Rough figures, taken from calculations and perturbed at random

{"formula": "monoclinic HfO2", "sg": "P21/c", "case": "N on O's site next to N on O's site", "xc": "approximate hybrid DFT (HSE06)", "pair binding energy (N_O^{••} + N_O^{••} → (N_O-N_O)^{••••}, positive means attraction) [eV]": 2.94}